Predictions of a model fitted to DFT for known or invented materials

With ML-r2SCAN with HSE06 band edges, we obtain for a Cu interstitial in tetragonal CuAlTe2 (copper aluminum ditelluride) (No. 122) (remark: further charges may be stable) an acceptor ionization energy (0/−1) of 1.58 eV.
Calculations on antisite Ge on the As sublattice in chalcopyrite manganese germanium diarsenide with ML-DD-RSH-CAM (remark: further charges may be stable) yield an acceptor ionization energy (0/−1) of 0.60 eV.
With ML-hybrid DFT (HSE06), we obtain for antisite N on the Te sublattice in monoclinic Sr(TeON)2 (No. 15) (remark: further charges may be stable) an acceptor ionization energy (0/−1) of 1.19 eV.
Calculations on antisite Ga on the Ca sublattice in tetragonal CaGa2Te4 (No. 125) with ML-r2SCAN+rVV10 with HSE06 band edges (remark: further charges may be stable) yield an acceptor ionization energy (0/−1) of 0.47 eV.
With ML-DD-RSH-CAM, we obtain for an O vacancy in monoclinic SrLaMgTaO6 (No. 7) (remark: further charges may be stable) an acceptor ionization energy (0/−1) of 6.12 eV.
With ML-r2SCAN with HSE06 band edges, we obtain for a K vacancy in monoclinic KBaAuGe2O7 (No. 14) (remark: further charges may be stable) an acceptor ionization energy (0/−1) of 1.13 eV.
Calculations on Sn replacing As in orthorhombic Ga2Al2As2O9 (No. 55) with ML-r2SCAN with HSE06 band edges (remark: further charges may be stable) yield an acceptor ionization energy (0/−1) of 2.14 eV.
With ML-hybrid DFT (HSE06), we obtain for antisite Sb on the Lu sublattice in monoclinic LuSbO4 (No. 13) (remark: further charges may be stable) an acceptor ionization energy (0/−1) of 4.25 eV.